BaSrOTe (space group P4/nmm), Na_Sr defect by an ML model of the study of a defect (r2SCAN, against HSE06's band edges, with one trapped carrier's self-interaction removed) (remark: further charges may be stable) -> defect formation energy at mid-gap under the most favorable growth conditions 0.32 eV
BeCd3Te4 (space group P-43m), C_Te defect, defect formation energy minimized over growth conditions by ML-r2SCAN+rVV10 with HSE06 band edges (remark: further charges may be stable) -> defect formation enthalpy with the Fermi energy at midgap 4.09 eV
Cd3MoN4 (space group I-42m), V_N defect by an ML model of the study of a defect (r2SCAN, against HSE06's band edges) (remark: further charges may be stable) -> defect formation energy at mid-gap under the most favorable growth conditions 0.76 eV
ZnAlSbTe (space group I212121), Sb_Al defect, defect formation energy minimized over growth conditions by ML-r2SCAN+rVV10 with HSE06 band edges (remark: further charges may be stable) -> defect formation enthalpy with the Fermi energy at midgap 1.72 eV
boron nitride (BN) (space group F-43m), Si_B defect by an ML model of the study of a defect (r2SCAN, against HSE06's band edges) (remark: further charges may be stable) -> defect formation energy at mid-gap under the most favorable growth conditions 2.85 eV
copper gallium disulfide (CuGaS2) (space group I-42d), H_i defect by an ML model of the study of a defect (r2SCAN+rVV10, against HSE06's band edges) (remark: further charges may be stable) -> defect formation energy at mid-gap under the most favorable growth conditions 2.08 eV
SrGeSe2 (space group P21/c), Sr_i defect, defect formation energy minimized over growth conditions by ML-r2SCAN with HSE06 band edges (remark: further charges may be stable) -> defect formation enthalpy with the Fermi energy at midgap 3.20 eV
ordered In0.5Al0.5N (space group Pna21), Fe_In defect by an ML model of the study of a defect (r2SCAN, against HSE06's band edges) (remark: further charges may be stable) -> defect formation energy at mid-gap under the most favorable growth conditions 0.97 eV
calcium metagermanate (CaGeO3) (space group Amm2), Sb_Ge defect, defect formation energy minimized over growth conditions by ML-r2SCAN with HSE06 band edges (remark: further charges may be stable) -> defect formation enthalpy with the Fermi energy at midgap 0.63 eV
SrBi6O4(PO4)4 (space group P-1), vanadium at the Bi position, defect formation energy minimized over growth conditions by ML-r2SCAN with HSE06 band edges (remark: further charges may be stable) -> defect formation enthalpy with the Fermi energy at midgap 1.24 eV
calcium metaborate (CaB2O4) (space group Pbcn), Be_B defect, defect formation energy minimized over growth conditions by ML-r2SCAN with HSE06 band edges (remark: further charges may be stable) -> defect formation enthalpy with the Fermi energy at midgap 0.75 eV
Sr3Ga2N4 (space group C2/c), N on Ga's site, in the growth that favours it most by ML-r2SCAN with HSE06 band edges (remark: further charges may be stable) -> defect formation enthalpy with the Fermi energy at midgap 4.51 eV